glassy Sr22.6Hf13.4La5.9O58.2 / ML-r²SCAN+rVV10 (remark: a learned potential made the glass) / mass density 6.14 g/cm3
glassy SiAsTeSe (atomic ratio Si:As:Te:Se = 5:29:38:28) / ML-r²SCAN+rVV10 (remark: a learned potential made the glass) / mass density 4.86 g/cm3
amorphous Sn89Bi6Mo5 oxide / ML-r²SCAN+rVV10 (remark: a learned potential made the glass) / mass density 6.62 g/cm3
glassy Sn23.4In4.8Mg3.4W2.7O65.6 / ML-r²SCAN+rVV10 (remark: a learned potential made the glass) / mass density 6.45 g/cm3
glassy HfGeSe (atomic ratio Hf:Ge:Se = 22:37:41) / ML-r²SCAN+rVV10 (remark: a learned potential made the glass) / mass density 6.97 g/cm3
glassy ZnGaTeS (atomic ratio Zn:Ga:Te:S = 22:18:46:14) / ML-r²SCAN+rVV10 (remark: a learned potential made the glass) / mass density 5.04 g/cm3
glassy SiAsTe (atomic ratio Si:As:Te = 41:22:37) / ML-r²SCAN+rVV10 (remark: a learned potential made the glass) / mass density 4.22 g/cm3
amorphous Sc34Ti29Ca24Nb13 oxide / ML-r²SCAN+rVV10 (remark: a learned potential made the glass) / mass density 3.85 g/cm3